Surrogate-model predictions

[ML-estimated HSE06] baddeleyite-type HfO2, W_Hf substitutional defect next to W substituting for Hf (remark: shallow levels aren't counted): transition level for +4/+3 relative to the VBM = 2.34 eV